ML estimates for possibly hypothetical materials

crystal, space group, system, method, remark, result
amorphous Sb63Hf37 oxide, -, -, ML-r2SCAN+rVV10, a learned potential made the glass, Young's modulus E 97 GPa
"Sr0.5Pb0.5HfO3/PbHfO3 interface, (001) orientation, at the in-plane lattice constant of La0.5Bi0.5Al0.25In0.75O3", -, -, an ML model of a dielectric-dependent hybrid with spin–orbit coupling, this method failed a lab check, conduction band offset of PbHfO3 with respect to Sr0.5Pb0.5HfO3 -0.8 eV
Au3CuP2S2(2 1 0), P-4m2, from the bulk band edges, ML-hybrid DFT (HSE06), -, VBM depth below vacuum 5.8 eV
SnIr, P1, "point defect V_Sn (q = 0), Sn-rich conditions", ML-DFT (r2SCAN), -, defect formation enthalpy ΔH_f 2.7 eV
ScAgGa, P63/mmc, -, ML-r2SCAN+rVV10, -, E_form -0.5 eV atom⁻¹
Co6Ge2Si, P-62m, -, ML-DFT (r2SCAN), -, direction-averaged coefficient of linear thermal expansion (CLTE) at 300 K 13 ppm/°C
NbRbCl6, F-43m, -, ML-r2SCAN+rVV10, -, effective mass of holes 2.7 m₀
β-In0.25Ga1.75O3/β-Al1.5In0.5O3 on β-In0.25Ga1.75O3(010), -, -, an ML model of a dielectric-dependent hybrid with spin–orbit coupling, this method failed a lab check, valence band offset of β-In0.25Ga1.75O3 with respect to β-Al1.5In0.5O3 0.2 eV